Machine-learning estimates, not calculations

Fm-3m Al(111) on P-62m TaN(11-20); surrogate r2SCAN+rVV10; work of separation 2.03 J/m²